Estimated by a model fitted to DFT

| Crystal | Theory | Remark | Work of separation [J/m^2] |
|---|---|---|---|
| R-3 SbI3(0001) on Fm-3m CaF2(111) | surrogate r²SCAN+rVV10 | - | 0.2 |
| Fm-3m Co (110) on a R-3m NaLuS$_{2}$ (0001) substrate | surrogate r²SCAN+rVV10 | this method failed a lab check: work of separation | 0.4 |